1. calcium cadmium technetium chloride (CaCdTc₂Cl₁₂) (space group P2/m, No. 10): ML-r²SCAN+U+rVV10 hole effective mass mp* 7.3 m₀
2. Ca₃La₅Ni₃O₃₀Ti₉ (space group Pc, No. 7): ML-r²SCAN+U electron effective mass 2.60 m₀
3. SbScSe₃ (space group R3m, No. 160), Te_Sb defect, in the growth that favours it most: ML-r²SCAN+rVV10 with HSE06 band edges (remark: further charges may be stable) midgap formation energy 0.36 eV
4. ordered AgAlTe₀.₅S₁.₅ (space group C2, No. 5), Mg_Al defect: ML-r²SCAN with HSE06 band edges (remark: further charges may be stable) (0/-) thermodynamic transition level above the valence band edge 0.36 eV